Machine-learning estimates, not calculations

Q: What does surrogate HSE06 give for the Al-Ni pair (Al_Hf–Ni_i) in polar orthorhombic HfO2 in Pca2_1 (remark: shallow levels aren't counted)?
A: The transition level ε(0/+) measured down from the CBM is 3.45 eV.

Q: What does estimated HSE06 give for Si on C's site next to interstitial Co in 4H-SiC in P63mc (remark: shallow levels aren't counted)?
A: The transition level ε(2+/3+) measured from the VBM is 0.16 eV.